Machine-learning estimates, not calculations

[ML-HSE06] zinc-blende InP [F-43m], complex of substitutional I on the P sublattice and a Mn atom at an interstitial site (remark: shallow levels aren't counted): ε(+2/0) − E_V = 1.12 eV
[ML-predicted r2SCAN] SiC [P63mc], vacancy-mediated Sr diffusion, 4H, on Si's site, paired with a vacancy of Si, charge +2: rate-limiting migration barrier = 4.8 eV
[estimated HSE06] monoclinic HfO2, Cu_i defect next to a single Nb atom replacing Hf: pair binding energy at total charge -2 = 0.2 eV
[ML-predicted HSE06] ZnSe, diffusing Ge interstitials carrying total charge +2, zinc-blende: hopping barrier for long-range diffusion = 1.16 eV
[ML-estimated r2SCAN] GaP, F(P) diffusing via V(P) with charge -1, zinc-blende: migration barrier = 2.66 eV
[estimated HSE06] cubic In2O3, Ti substituting for In as a nearest neighbour of the Be-on-In substitution (remark: shallow levels aren't counted): transition level above valence band (+2/+1) = 0.64 eV
[surrogate HSE06] AlAs [F-43m], +2 state of Zr_i, zinc-blende: hopping barrier for long-range diffusion = 1.79 eV
[surrogate HSE06] A-type La2O3, O interstitial and one C atom in place of a host La atom side by side (remark: shallow levels aren't counted): +2/+1 level, VBM-referenced = 1.05 eV
[estimated HSE06] alpha-Al2O3 [R-3c], Re atom occupying an Al site next to an O vacancy: charge-conserving binding energy for Re_Al(-1) + v_O(0) → Re_Al–v_O(-1) = 1.96 eV
[ML-HSE06] wurtzite AlN [P63mc], carbon on the aluminum site paired with rhenium on the aluminum site (remark: shallow levels aren't counted): thermodynamic charge transition level (0/-1) from the valence band = 3.89 eV
[surrogate HSE06] monoclinic ZrO2 [P21/c], Ba on Zr's site next to interstitial Cr: binding energy for all-neutral constituents = 4.79 eV
[ML-HSE06] wurtzite ZnO [P63mc], As substituting for O and Te occupying one O site side by side (remark: shallow levels aren't counted): depth of the +2/+1 level below the CBM = 1.94 eV